Machine-learning estimates, not calculations

| crystal | symmetry | system | method | remark | result |
|---|---|---|---|---|---|
| HfO2 | Pca21 | Al on Hf's site next to K on Hf's site | ML-estimated HSE06 | shallow levels aren't counted | (0/-) level relative to the valence band maximum 1.2 eV |
| cubic Y2O3 | Ia-3 | Mo on Y's site next to interstitial Na | ML-predicted HSE06 | shallow levels aren't counted | (3+/2+) level relative to the valence band maximum 2.31 eV |